crystalline Ni3W on amorphous HfO2; ML-DFT (r2SCAN) (remark: a learned potential made the glass); unrelaxed work of separation 2.40 J/m²
Ca$_{2}$Mg$_{3}$Cu (P6$_{3}$/mmc); ML-DFT (r2SCAN); bulk modulus 35.6 GPa
NdZnPO (P4/nmm), phosphorus vacancy (VP); ML-r2SCAN with HSE06 band edges (remark: further charges may be stable; 4f levels left out); transition level above valence band (0/-1) 1.47 eV
amorphous silicon-antimony-tellurium-selenium (9 at.% Si, 23 at.% Sb, 51 at.% Te and 17 at.% Se); ML-r2SCAN+D3 (remark: a learned potential made the glass); formation energy -0.06 eV/atom